Machine-learning estimates, not calculations

2H-AlN, substitutional B on the Al sublattice paired with Fe substituting for Al
functional: ML-estimated HSE06
remark: shallow levels aren't counted
CBM-referenced depth of ε(0/-1): 2.3 eV

monoclinic HfO2, nearest-neighbor pair of indium in place of one hafnium atom and arsenic substituting for oxygen
functional: ML-HSE06
binding energy with pair and constituents neutral: 2.58 eV

Sc2O3, 0 state of interstitial Co atoms, bixbyite
functional: ML-estimated r2SCAN
energy barrier for diffusion (excluding formation): 0.79 eV

monoclinic ZrO2 (P21/c), S on O's site next to interstitial Be
functional: ML-predicted HSE06
remark: shallow levels aren't counted
energy of the +4/+2 transition above the valence band top: 1.59 eV